Learned estimates of DFT results (not calculations)

ML-r²SCAN run on LaYSc2O8 (space group P21/m), (10-1) surface finished: VBM depth below vacuum = 5.51 eV
ML-r²SCAN run on monoclinic dizirconium oxide phosphate (Zr2O(PO4)2) (space group C2/m, monoclinic) finished: electronic part of the relative permittivity (ε_el) = 3.21